Estimated by a model fitted to DFT

Compound  Theory  Remark  Work of separation [J/m²]
TiIr₃(100)/BaSnO₃(100)  surrogate r²SCAN+rVV10  this method failed a lab check: work of separation  2.74
MoN(101̄0)/Cu₂HgGeS₄(001)  surrogate r²SCAN+rVV10  this method failed a lab check: work of separation  1.4
Pm-3m ScRh3(110) on I4/mmm Bi2O2Se(103)  surrogate r²SCAN+rVV10  this method failed a lab check: work of separation  2.07
TiB₂(101̄1)/Zr₃AlN(001)  surrogate r²SCAN+rVV10  -  3.25
RbErS₂(101̄4)/BaCu₂S₂(001)  surrogate r²SCAN+rVV10  -  1.4
Re(101̄0)/Si₃Ge(210) [diamond structure (310)]  surrogate r²SCAN+rVV10  this method failed a lab check: work of separation  3.9
AgMg(110)/fluorite-type PbF₂(110)  surrogate r²SCAN+rVV10  this method failed a lab check: a work of adhesion's change between two substrates  0.81
Mo(100)/Nb₃Sn(111)  surrogate r²SCAN+rVV10  -  4.71
Cmcm CaTi2O4(021) on Pm-3m FeCo(110)  surrogate r²SCAN+rVV10  -  3.55
Tm₂O₂S(0001)/LaGaO₃(110)  surrogate r²SCAN+rVV10  -  1.05
NbC(100)/SiC₂N₄(100)  surrogate r²SCAN+rVV10  this method failed a lab check: work of separation  1.07
Zr₃O(112̄3)/HgIn(101̄4)  surrogate r²SCAN+rVV10  -  2.43